Surrogate-model predictions

{"formula": "CuMnAs(001) (P4/nmm) deposited on pentatitanium trisilicide (10-10) (P63/mcm)", "xc": "ML-predicted r²SCAN+rVV10", "work of separation [J/m²]": 3.7}
{"formula": "Fm-3m KCl(100) on F-43m SiC(110)", "xc": "ML-predicted r²SCAN+rVV10", "work of separation [J/m²]": 0.7}
{"formula": "MgPd(110) (Pm-3m) deposited on niobium diboride (10-11) (P6/mmm)", "xc": "ML-predicted r²SCAN+rVV10", "work of separation [J/m²]": 2.6}
{"formula": "Co2FeAl(110) (Fm-3m) deposited on lithium zinc phosphide (110) (F-43m)", "xc": "ML-predicted r²SCAN+rVV10", "remark": "this method failed a lab check: work of separation", "work of separation [J/m²]": 2.4}
{"formula": "hafnium diboride (11-20) (P6/mmm) deposited on Ba2PdF6(111) (Cmce)", "xc": "ML-predicted r²SCAN+rVV10", "remark": "this method failed a lab check: work of separation", "work of separation [J/m²]": 1.5}
{"formula": "Pt2Si3(0001) (P63/mmc) deposited on lanthanum oxysulfide (0001) (P-3m1)", "xc": "ML-predicted r²SCAN+rVV10", "remark": "this method failed a lab check: work of separation", "work of separation [J/m²]": 2}
{"formula": "V6Si5(110) (Ibam) deposited on TiW(100) (Fd-3m) [bcc (100)]", "xc": "ML-predicted r²SCAN+rVV10", "work of separation [J/m²]": 4.5}
{"formula": "P42/mnm MoO2(001) on Cmmm CdUO4(010)", "xc": "ML-predicted r²SCAN+rVV10", "remark": "this method failed a lab check: work of separation", "work of separation [J/m²]": 1.5}
{"formula": "cobalt(0001)/lithium aluminate (100)", "xc": "ML-predicted r²SCAN+rVV10", "remark": "this method failed a lab check: a work of adhesion's change between two substrates", "work of separation [J/m²]": 0.7}
{"formula": "Pd2B(101) (Pnnm) deposited on indium(101) (I4/mmm)", "xc": "ML-predicted r²SCAN+rVV10", "work of separation [J/m²]": 2.2}
{"formula": "thorium mononitride (100) (Fm-3m) deposited on SrZn2As2(10-11) (P-3m1)", "xc": "ML-predicted r²SCAN+rVV10", "remark": "this method failed a lab check: work of separation", "work of separation [J/m²]": 1}
{"formula": "niobium(110) (Im-3m) deposited on zirconium silicate (110) (I41/amd)", "xc": "ML-predicted r²SCAN+rVV10", "remark": "this method failed a lab check: work of separation", "work of separation [J/m²]": 1.7}
{"formula": "P6422 TaSi2(10-10) on Pnma LaLuO3(100)", "xc": "ML-predicted r²SCAN+rVV10", "remark": "this method failed a lab check: work of separation", "work of separation [J/m²]": 2}
{"formula": "strontium molybdate (101) (I41/a) deposited on bismuth oxyselenide (112) (I4/mmm)", "xc": "ML-predicted r²SCAN+rVV10", "work of separation [J/m²]": 0.7}
{"formula": "zirconium(0001) (P63/mmc) deposited on zirconium monosilicide (010) (Cmcm)", "xc": "ML-predicted r²SCAN+rVV10", "work of separation [J/m²]": 3.5}
{"formula": "CuPd(110)/molybdenum mononitride (0001)", "xc": "ML-predicted r²SCAN+rVV10", "remark": "this method has passed no lab check, and failed one on pairs that react", "work of separation [J/m²]": 2.6}
{"formula": "SrMg(110) (Pm-3m) deposited on palladium(100) (Fm-3m)", "xc": "ML-predicted r²SCAN+rVV10", "work of separation [J/m²]": 3.2}
{"formula": "LaRh2(111) (Fd-3m) deposited on TaRu(110) (P4/mmm)", "xc": "ML-predicted r²SCAN+rVV10", "work of separation [J/m²]": 3.5}
{"formula": "LaRh2(110) (Fd-3m) deposited on strontium metatantalate (100) (Pnma)", "xc": "ML-predicted r²SCAN+rVV10", "remark": "this method failed a lab check: work of separation", "work of separation [J/m²]": 1.8}
{"formula": "barium hexafluorotitanate (10-10) (R-3m) deposited on CaCd2P2(0001) (P-3m1)", "xc": "ML-predicted r²SCAN+rVV10", "work of separation [J/m²]": 0.3}
{"formula": "ruthenium dioxide (110) (P42/mnm) deposited on copper germanide (100) (Pmmn)", "xc": "ML-predicted r²SCAN+rVV10", "work of separation [J/m²]": 1.7}
{"formula": "MnGa(001) (P4/mmm) deposited on Zr3Si(100) (P42/n)", "xc": "ML-predicted r²SCAN+rVV10", "work of separation [J/m²]": 3.5}
{"formula": "titanium hydride (101) (I4/mmm) deposited on erbium(10-11) (P63/mmc)", "xc": "ML-predicted r²SCAN+rVV10", "work of separation [J/m²]": 2.3}
{"formula": "titanium(0001) (P63/mmc) deposited on Sm2O2Te(103) (I4/mmm)", "xc": "ML-predicted r²SCAN+rVV10", "remark": "this method failed a lab check: work of separation", "work of separation [J/m²]": 2.3}
{"formula": "scandium trialuminide (111) (Pm-3m) deposited on magnesium oxide (100) (Fm-3m)", "xc": "ML-predicted r²SCAN+rVV10", "remark": "this method failed a lab check: work of separation", "work of separation [J/m²]": 0.7}
{"formula": "CuAu(101)/tetragonal zirconia-structured zirconia(101)", "xc": "ML-predicted r²SCAN+rVV10", "remark": "this method failed a lab check: a work of adhesion's change between two substrates", "work of separation [J/m²]": 0.8}
{"formula": "Pt2Ge(10-11) (P-62m) deposited on lutetium nitride (100) (Fm-3m)", "xc": "ML-predicted r²SCAN+rVV10", "remark": "this method failed a lab check: work of separation", "work of separation [J/m²]": 2.3}
{"formula": "titanium(0001)/sodium chloride (001)", "xc": "ML-predicted r²SCAN+rVV10", "remark": "this method failed a lab check: a work of adhesion's change between two substrates", "work of separation [J/m²]": 0.6}
{"formula": "Pmc21 InGaN2(100) [wurtzite (11-20)] on Fm-3m K2S(111)", "xc": "ML-predicted r²SCAN+rVV10", "work of separation [J/m²]": 0.6}
{"formula": "Ti3AlC(100) (Pm-3m) deposited on ytterbium(100) (Fm-3m)", "xc": "ML-predicted r²SCAN+rVV10", "work of separation [J/m²]": 1.9}
{"formula": "silver subfluoride (10-10) (P-3m1) deposited on ruthenium diphosphide (101) (Pnnm)", "xc": "ML-predicted r²SCAN+rVV10", "remark": "this method failed a lab check: work of separation", "work of separation [J/m²]": 1.8}
{"formula": "Fm-3m Co(100) on P21/m ZrTe3(001)", "xc": "ML-predicted r²SCAN+rVV10", "work of separation [J/m²]": 1.5}